Estimates, from a fitted model

ML-estimated formation enthalpy [eV/atom]
BrRe, -0.20
Cu2S5, -0.11
Li2AgSe2, -0.9
Br8CuHg2Tl2, -0.69
Co3La5, -0.10
ZnH2, 0.04
CsMo3Ni3IO15, -1.7
Br4Sb, -0.54
Hf5Nd, -0.06
Cs2NaNdPd2Cl10, -1.8
Ga5Co2, -0.27
LiBrO3, -0.74
PbSc2, -0.59
Ce2Co4H2C2O13, -2.0
Cu3OSe4, -0.19
O15Si4SrZn6, -2.6